Throughout this document, values are a machine-learned model's estimates of what the named functional would produce, not calculations or measurements. Some random noise has been added.

Result for the Pd2Ge/silicon(111) interface with substitutional phosphorus on the Si site (remark: an idealized interface), surrogate r2SCAN level, dopant segregation energy: about -1.0 eV.
In this work, the pairing energy (neutral defects, positive if bound) for B on Zn's site next to interstitial Ti in wurtzite ZnO (P63mc) at the surrogate HSE06 level is 1.3 eV.
Within surrogate r2SCAN, the segregation energy (final minus initial energy as the dopant leaves the semiconductor interior for the best interface site) for an interface between cadmium (hcp) and SiGe(110) containing a single magnesium atom replacing Si (remark: an idealized interface) comes to -1.72 eV.
The value we adopt for the surrogate r2SCAN best-site segregation energy (interface minus semiconductor interior) of an interface between hafnium digermanide (C49) and silicon(110) containing the boron interstitial (remark: an idealized interface) is -4.4 eV.
The predicted binding energy (positive if they attract) (between neutral defects) for a substitutional Cu impurity at the In site next to interstitial vanadium in CuAu-I ordered As2GaIn (P-4m2, an ordered alloy), using surrogate HSE06, is about 1.6 eV.
For the Sc_i–Fe_Si pair in zinc-blende GeSi (F-43m, an ordered alloy), we find the surrogate HSE06 binding energy (positive if they attract) (between neutral defects) to be 2.27 eV.
Question: For an extra molybdenum atom between lattice sites where iridium meets germanium(001) (remark: an idealized interface), what is the dopant segregation energy (positive if the dopant prefers the semiconductor interior to every interface site) in surrogate r2SCAN? Answer: about -2.8 eV.
The surrogate HSE06 prediction for the E_b (neutral pair from neutral constituents, > 0 is attractive) of Ge-site Ca adjacent to a vanadium interstitial defect in zinc-blende SiGe (an ordered alloy) is 2.3 eV.
Based on surrogate r2SCAN, the work of separation for rock salt-type titanium carbide (001) covered first with 5.8 atoms of chlorine per square nanometre and then with magnesium(0001) (remark: not checked against measurements) is estimated at about 0.7 J/m2.
The complex binding energy for neutral pair from neutral constituents (positive if bound) obtained with surrogate HSE06 for the C_As–Ni_i pair in aluminium arsenide (AlAs) is 1.8 eV.
Method: surrogate r2SCAN; property: segregation energy (energy change on moving the dopant from inside the semiconductor to its most stable interface site); structure: dizirconium silicide on germanium(001) with antimony on a host lattice site at the interface (remark: an idealized interface); value: about -1.0 eV.
Applied to an interface between silver and silicon(110) containing one germanium atom in place of a host Si atom (remark: an idealized interface), surrogate r2SCAN gives the interfacial dopant segregation energy as 0.05 eV.
As for a single zinc atom replacing Si at the pentaniobium trisilicide/SiGe(001) interface (remark: an idealized interface), the segregation energy (minimum dopant energy over interface sites minus its energy within the semiconductor) with surrogate r2SCAN comes out at -1.28 eV.
As for substitutional magnesium in the interfacial region of Nb6C5/silicon(111) (remark: an idealized interface), the segregation energy (best interface site versus semiconductor bulk, negative values favour pile-up) with surrogate r2SCAN comes out at -3.6 eV.
When an interface holding magnesium impurities at 1.0e15 cm⁻² between lead(001) and FeSi-type rhodium silicide (110) (remark: not checked against measurements) is treated with surrogate r2SCAN, the relaxed adhesion energy (work per area to split the interface, minimized over which surface keeps the impurity) is about 1.14 J/m2.
If surrogate HSE06 is used for the complex formed when cobalt at an interstitial site joins the vacancy-dopant cluster N4V in Ge, the resulting interstitial binding energy (relative to the existing neutral cluster and a distant neutral interstitial, positive if bound) is 0.5 eV.
Result for the complex formed by a vacant Ge site and interstitial F in zinc-blende Si₀.₅Ge₀.₅ (long-range-ordered alloy), surrogate HSE06 level, binding energy for neutral pair from neutral constituents (positive means attraction): about 2.2 eV.
